Estimated by a model fitted to DFT

{"formula": "4H-carborundum", "case": "(Mg_Si–Nb_C) defect complex", "xc": "ML-HSE06", "binding energy (positive if they attract) (between neutral defects) [eV]": 3.97}
{"formula": "alpha-Al2O3", "sg": "R-3c", "case": "C on Al's site next to interstitial Cu", "xc": "ML-estimated HSE06", "remark": "shallow levels aren't counted", "transition level above valence band (+4/+3) [eV]": 0.51}